1. K2ZnBr4 in P21: ML-HSE predicted energy band gap 5.05 eV
2. GeB2O5 in Pba2: ML-evGW0 predicted energy band gap 8.48 eV
3. Sc₂Ti₂CoSnO₉ in P222₁, no. 17: ML-HSE predicted energy band gap 2.57 eV
4. MgPoO3 in P21/m: ML-HSE predicted energy band gap 3.41 eV
5. Cu₂ZnSiS₄ in I4̄, no. 82: ML-HSE predicted energy band gap 2.95 eV
6. Na₂Ba₂O in P6₃/mmc, no. 194: ML-HSE predicted energy band gap 0.00 eV
7. Zn₂IBrF₂ in P4mm, no. 99: ML-HSE predicted energy band gap 3.71 eV
8. La4Cr3O10 in P21/c: ML-HSE predicted energy band gap 1.52 eV
9. TiNb₂Mo₂O₁₃ in P3̄, no. 147: ML-HSE predicted energy band gap 3.66 eV
10. BaLaCuTe₃ in Cmcm, no. 63: ML-G0W0 with spin-orbit coupling predicted energy band gap 1.46 eV
11. Gd₄Lu₂Al₉GeO₂₃N in C2, no. 5: ML-HSE predicted energy band gap 4.51 eV
12. Bi₂₄PdSb₇Te₄₈ in P1, no. 1: ML-HSE predicted energy band gap 0.42 eV
13. K2Rb5Tl3Te5 in P1: ML-HSE predicted energy band gap 1.99 eV
14. AlInSeF4 in C2/m: ML-HSE predicted energy band gap 2.51 eV
15. AcScAl₂O₆ in Imm2, no. 44: ML-HSE predicted energy band gap 5.68 eV
16. CsCu₃WS₄ in P2, no. 3: ML-HSE predicted energy band gap 0.96 eV